* hexagonal beryllium oxide (0001)A/orthorhombic magnesium dititanate (001) stack: ML-r²SCAN+rVV10 with HSE06 band edges barrier height for holes going from BeO to MgTi2O5 -0.33 eV
* Cu2Sc7Y7SiS24 (P-1): ML-HSE06 estimated band gap 2.17 eV
* Fe3Rh (I4/mmm), (001) facet: ML-r2SCAN E_surf 2.51 J m⁻²
* Hg2Na3 (R-3m), (0001) facet: ML-RPBE N adsorption energy (RPBE) 1.67 eV
* Zn2FeZr3 (P4/mmm), (112) facet: ML-r2SCAN work function 3.86 eV
* ThLaBaTe3 (P3m1): ML-r²SCAN+D4 formation energy per atom -1.67 eV atom⁻¹
* tetragonal Ca4As2O(001)/orthorhombic palladium tetrafluoride (100) stack: ML-r²SCAN+rVV10 with HSE06 band edges barrier height for holes going from Ca4As2O to PdF4 1.82 eV
* potassium tetrasilicate (P-1): ML-r2SCAN formation energy per atom -2.86 eV atom⁻¹